Machine-learning estimates, not calculations

Compound  Method  Remark  Work of separation [J m-2]
P6_3/mmc BN(0001) with a Fm-3m ScS(100) overlayer  ML-predicted r2SCAN+rVV10  this method failed a lab check: work of separation  0.31
Pm-3m TiRu(100) with a P6_3/mmc Ti2GaN(0001) overlayer  ML-predicted r2SCAN+rVV10  -  5.3
R-3m RbTmS2(0001) with a P2_1/m Nb2Se3(10-1) overlayer  ML-predicted r2SCAN+rVV10  this method failed a lab check: work of separation  0.27
Fmmm Rb2P3(001) with a P4/mbm V3B2(100) overlayer  ML-predicted r2SCAN+rVV10  this method failed a lab check: work of separation  0.74
Fe(110) on TiB(210) (FeB structure)  ML-predicted r2SCAN+rVV10  this method has passed no lab check, and failed one on pairs that react  4.46
P2/c Lu2WO6(100) with a F-43m AlP(100) overlayer  ML-predicted r2SCAN+rVV10  -  1.7
P-3m1 ZrTe2(0001) with an I4/m Ti5Se4(100) overlayer  ML-predicted r2SCAN+rVV10  -  0.4
Pm-3m CuAu3(100) on Pm-3m Ti3InN(100)  ML-predicted r2SCAN+rVV10  -  3.93